Estimates, from a fitted model

# ML-estimated average volume per atom [Å³]; ML-estimated Debye characteristic temperature [K]; ML-estimated polycrystalline bulk modulus [GPa]
CaF6SrZn is 14.10 357 64
Na2Pt0.96Pd0.04O2 is 13.67 301 71
NiHC3N7O is 12.56 330 25.3
CaPtAu2O4 is 14.25 238 122
NaFeGe1.95Ru0.05O6 is 11.71 479 101
AgPH9O2 is 9.80 277 17.5
Nb2PdS6 is 18.96 269 51
InTb3S is 25.5 245 70
BiN2H18O6Cl3 is 10.52 276 20.7
Ni7Lu3B2 (P63/mmc, #194) is 12.93 357 153
Pb0.996Se0.9272Te0.0488I0.028 is 29.1 169 49.9
Ce6Te23 is 32.0 174 41.9
Ga6RbSe4O8Cl6 is 21.7 217 22.8
MgCu2Si is 13.94 417 102
TbFeReO6 is 12.34 374 134
In2Sb2H16C4N2O7 is 11.04 253 17.3